Estimates, from a fitted model

Columns: ML-estimated shear modulus [GPa]; ML-estimated Knoop hardness [GPa]; ML-estimated Debye temperature [K]; ML-estimated formation enthalpy [eV per atom]
GaTi3CN: 129 4.43 655 -1.19
TbBe13 intermetallic: 123 11.8 903 -0.18
indium arsenide In2As: 20.2 1.91 179 -0.13
TaC0.9443O0.0497: 211 19.4 578 -0.77
YB6Si3Ni2: 125 19.4 732 -0.44
zirconium tin selenide ZrSnSe: 60 3.53 335 -1.10
SrIrS3: 36.5 4.48 260 -1.14
cubic holmium zirconium oxide Ho2Zr2O7 (Fd-3m, cubic): 92 12.6 514 -3.84
CrCoPt intermetallic: 105 2.96 382 -0.14
Ti2AlC0.08N0.92: 118 4.07 737 -1.18
Mg2SiS4: 32.6 3.41 420 -1.37
La2SeO6: 45.4 4.30 373 -2.68
V0.97Ti0.03: 42.4 2.47 391 -0.04
Zr5Cu2In4 intermetallic: 60 5.3 317 -0.40
BaTiRh3 intermetallic: 36.9 3.85 219 -0.50
cubic Y0.2Yb0.8 intermetallic (Fm-3m, cubic): 11.5 0.331 124 -0.05
Sc24Sn136 intermetallic: 21.7 1.09 209 -0.29
tetragonal Fe2Ca2GeO7 (P-421m, tetragonal): 38.7 6.9 449 -2.39
Cr3V6AlSiC5: 118 8.8 623 -0.44
Ba(LiO)2: 41.0 3.50 414 -2.39
EuNbS2: 46.9 3.79 291 -1.67
Fe3Y2Si3S12: 27.8 3.31 327 -1.18
calcium lanthanum boride Ca0.06La0.94B5.86: 121 25.2 741 -0.55
Sm2Al3Ge6Au3: 35.1 3.61 249 -0.47